Estimated by a model fitted to DFT

the NbN (110)/Ta (110) interface was studied in estimated r2SCAN+rVV10 (remark: this method has passed no lab check, and failed one on pairs that react), where its work of separation equals 4.2 J/m2.
Within estimated r2SCAN+rVV10, an AlTi4N3 (0001)/Zr2Ni (101) stack is found to have a work of separation of 3.8 J/m2.
a NdCd (110)/Ti (10-11) stack was studied in estimated r2SCAN+rVV10, where its work of separation equals 2.8 J/m2.
a VFeSb (110)/CdTe (110) stack was studied in estimated r2SCAN+rVV10, where its work of separation equals 1.3 J/m2.
a PdTe (0001)/Ir3Si (001) stack was studied in estimated r2SCAN+rVV10, where its work of separation equals 2.9 J/m2.
a Rb2S (110)/CuInS2 (110) stack was studied in estimated r2SCAN+rVV10, where its work of separation equals 0.9 J/m2.
a Sn (100)/LaCuOSe (101) stack was studied in estimated r2SCAN+rVV10 (remark: this method failed a lab check: work of separation), where its work of separation equals 0.6 J/m2.
R-3m NaRhO2(0001) on P3221 SiO2(10-10) was studied in estimated r2SCAN+rVV10, where its work of separation equals 1.6 J/m2.